Neural-network predictions for possibly hypothetical materials.

Crystal  Symmetry  Case  Functional  Remark  Change of the net moment by a vacancy [μB]
CaHg2Se3  #44  neutral Se vacancy (V_{Se})  ML-r2SCAN+rVV10  -  0.002
Tm2CGe  #141  neutral Ge vacancy (V_{Ge})  ML-r2SCAN+rVV10  4f moments left out  0.001
Li2GeTeO6  #34  neutral O vacancy (V_{O})  ML-DFT-r2SCAN  -  -0.001
GeS2 (germanium disulfide)  #152  neutral S vacancy (V_{S})  ML-DFT-r2SCAN  -  -0.002
Cu2MnGeTe4  #121  neutral Te vacancy (V_{Te})  ML-r2SCAN+rVV10  -  0.002
MgHf3C  #221  neutral C vacancy (V_{C})  ML-DFT-r2SCAN  -  -0.004
Y7HRu8Te24  #25  neutral Te vacancy (V_{Te})  ML-DFT-r2SCAN  -  0.003
RbNaPbO3  Cmcm  neutral O vacancy  ML-r2SCAN+rVV10  -  -0.001
CaAl2SnN4  #121  neutral N vacancy (V_{N})  ML-DFT-r2SCAN  -  0.959
Zr2CN  R-3m  neutral Zr vacancy  ML-DFT-r2SCAN  -  -0.005
Pb4ZnSiNb2O12  #6  neutral O vacancy (V_{O})  ML-DFT-r2SCAN  -  -0.002
BaLa3Mn4O10  #9  neutral O vacancy (V_{O})  ML-r2SCAN+U  -  0.010
LiNdTe2  R-3m  neutral Te vacancy  ML-r2SCAN+rVV10  4f moments left out  0.006
Y2Ni3Si  #194  neutral Ni vacancy (V_{Ni})  ML-DFT-r2SCAN  -  0.001
Cu2CdGeTeSe3  Cm  neutral Cu vacancy  ML-r2SCAN+rVV10  -  0.001
CsAs2Ag3Se5  #63  neutral Se vacancy (V_{Se})  ML-r2SCAN+rVV10  -  -0.003
AgPtVO4  Pnma  neutral O vacancy  ML-r2SCAN+U  -  -0.001
Pt2CdSn4  #166  neutral Sn vacancy (V_{Sn})  ML-r2SCAN+rVV10  -  0.001
PbFeO3  #227  neutral O vacancy (V_{O})  ML-DFT-r2SCAN  -  0.003
Th2MoSe5  I4/m  neutral Se vacancy  ML-DFT-r2SCAN  -  0.001
AgAlSnS4  I-4  neutral S vacancy  ML-r2SCAN+rVV10  -  -0.001
DyTaPd2  #166  neutral Pd vacancy (V_{Pd})  ML-DFT-r2SCAN  4f moments left out  0.002
Sc2FeAgC  P4/mmm  neutral Fe vacancy  ML-DFT-r2SCAN  -  1.945
CaCuMgVSe4  P1  neutral Se vacancy  ML-DFT-r2SCAN  -  1.380